Estimated by a model fitted to DFT

ML-predicted r2SCAN+rVV10 gives an Y4C5 (010)/trigonal SiO2 (01-11) junction (remark: this method failed a lab check: work of separation) a work of separation W_sep of 2.81 J/m^2.
ML-predicted r2SCAN+rVV10 predicts that a LaCuO3 (11-20)/BaSiN2 (010) junction (remark: this method failed a lab check: work of separation) has a work of separation W_sep of 1.26 J/m^2.